At the ML-DFT (r2SCAN) level, VTa$_{2}$MnB$_{4}$ (Pmm2) shows a bare plasma frequency ω$_{pl}$ of 3.44 eV. According to ML-DFT (r2SCAN), Sr$_{2}$Rh$_{3}$CuGe$_{4}$ (P$\bar{4}$m2) has a bare plasma frequency ω$_{pl}$ of 4.32 eV. At the ML-DFT (r2SCAN) level, Ca$_{2}$La$_{2}$Ga$_{4}$Cu$_{3}$Au$_{3}$ (R3m) shows a bare plasma frequency ω$_{pl}$ of 3.92 eV. At the ML-DFT (r2SCAN) level, Pt$_{3}$Ag (Pm$\bar{3}$m) shows a bare plasma frequency ω$_{pl}$ of 6.60 eV. At the ML-DFT (r2SCAN) level, YNi$_{8}$In$_{3}$ (P3m1) shows a bare plasma frequency ω$_{pl}$ of 2.86 eV. According to ML-DFT (r2SCAN), La$_{3}$Al$_{2}$O$_{7}$ (I4/mmm) has a bare plasma frequency ω$_{pl}$ of 1.97 eV. According to ML-DFT (r2SCAN), ScPtSi$_{3}$ (Cmmm) has a bare plasma frequency ω$_{pl}$ of 4.00 eV. At the ML-DFT (r2SCAN) level, Cr$_{2}$Al$_{3}$ (C2/m) shows a bare plasma frequency ω$_{pl}$ of 2.08 eV. At the ML-r2SCAN, from the Fermi surface level, B3SnAs4 (P-43m) shows a mean plasma frequency of 3.29 eV. At the ML-DFT (r2SCAN) level, Sr$_{3}$Hf$_{2}$Ti$_{4}$V$_{8}$C$_{9}$ (P3m1) shows a bare plasma frequency ω$_{pl}$ of 2.29 eV. At the ML-DFT (r2SCAN) level, Mg$_{2}$InGa$_{4}$ (Imm2) shows a bare plasma frequency ω$_{pl}$ of 5.92 eV. At the ML-DFT (r2SCAN) level, BaMg2Sn (P4/mmm) shows a bare plasma frequency ω$_{pl}$ of 3.48 eV. According to ML-DFT (r2SCAN), Hf$_{4}$Ta$_{2}$Ga$_{3}$N$_{3}$ (C2/c) has a bare plasma frequency ω$_{pl}$ of 3.47 eV. According to ML-r2SCAN, from the Fermi surface, Nb$_{3}$Te$_{4}$S$_{2}$ (C2/m) has a mean plasma frequency of 2.27 eV. At the ML-DFT (r2SCAN) level, Sr$_{2}$Ba$_{12}$Sn$_{7}$ (P$\bar{3}$) shows a bare plasma frequency ω$_{pl}$ of 0.27 eV. At the ML-DFT (r2SCAN) level, Ga3Ag8Au9 (P3m1) shows a bare plasma frequency ω$_{pl}$ of 6.02 eV. According to ML-DFT (r2SCAN), Ba$_{3}$La$_{9}$Ga$_{2}$Co$_{9}$Au$_{7}$ (Fmm2) has a bare plasma frequency ω$_{pl}$ of 1.62 eV. According to ML-DFT (r2SCAN), Ba$_{5}$Sn$_{3}$F (I4/mcm) has a bare plasma frequency ω$_{pl}$ of 1.15 eV. At the ML-DFT (r2SCAN) level, CaCoRhGe$_{2}$ (I$\bar{4}$m2) shows a bare plasma frequency ω$_{pl}$ of 3.62 eV. At the ML-DFT (r2SCAN) level, CaNi$_{3}$ZnAl (P2/m) shows a bare plasma frequency ω$_{pl}$ of 4.57 eV. At the ML-DFT (r2SCAN) level, Ca$_{3}$MgSc$_{9}$Sn$_{6}$Rh$_{4}$ (P$\bar{6}$) shows a bare plasma frequency ω$_{pl}$ of 1.96 eV. At the ML-r2SCAN+U level, CaCu3PdRu3O12 (R-3) shows a bare plasma frequency ω$_{pl}$ of 1.50 eV. According to ML-DFT (r2SCAN), Sr$_{3}$Ca$_{6}$Mg$_{4}$Zr$_{2}$Zn$_{5}$ (Cmcm) has a bare plasma frequency ω$_{pl}$ of 1.91 eV. According to ML-DFT (r2SCAN), Mn2Co3Cu2Pt3 (P4mm) has a bare plasma frequency ω$_{pl}$ of 5.12 eV. According to ML-r2SCAN, from the Fermi surface, TaBe4VW3 (P-3m1) has a mean plasma frequency of 3.42 eV. At the ML-DFT (r2SCAN) level, Ti$_{5}$NbCo$_{4}$ (P4/mmm) shows a bare plasma frequency ω$_{pl}$ of 3.65 eV. According to ML-DFT (r2SCAN), Pu$_{6}$In$_{3}$Hg$_{2}$Te$_{4}$SeS$_{3}$ (P4mm) has a bare plasma frequency ω$_{pl}$ of 1.33 eV. According to ML-DFT (r2SCAN), LaAuAl$_{4}$In$_{2}$ (R$\bar{3}$m) has a bare plasma frequency ω$_{pl}$ of 4.10 eV. At the ML-DFT (r2SCAN) level, Ni3In2Al2 (I4/mmm) shows a bare plasma frequency ω$_{pl}$ of 5.97 eV. At the ML-DFT (r2SCAN) level, Rh$_{6}$PBa$_{2}$ (P$\bar{6}$2m) shows a bare plasma frequency ω$_{pl}$ of 2.91 eV. At the ML-DFT (r2SCAN) level, ordered PdIn$_{0.75}$Al$_{0.25}$ (R3) shows a bare plasma frequency ω$_{pl}$ of 4.93 eV. At the ML-DFT (r2SCAN) level, CaCu$_{2}$GaSi (P2/c) shows a bare plasma frequency ω$_{pl}$ of 5.32 eV.